Machine-learning estimates for possibly hypothetical materials

At the ML-DFT-r2SCAN level, GaCoCr2 (space group P4/mmm) shows an ε_2^inter(0.5 eV) of 29.7.
At the ML-DFT-r2SCAN level, SnZnAgSc (space group Pmmm) shows a modulus of elasticity in tension of 105 GPa.